Estimated by a model fitted to DFT

{"compound": "HfZrO4", "space_group": "Pc", "system": "Ga_Hf substitution next to Se in place of one O atom, an ordered alloy", "method": "estimated HSE06", "pair binding energy at total charge +3 [eV]": 2.54}
{"compound": "hafnon, HfSiO4", "system": "+1 state of Sc(i)", "method": "ML-predicted r2SCAN", "energy barrier for diffusion (excluding formation) [eV]": 0.26}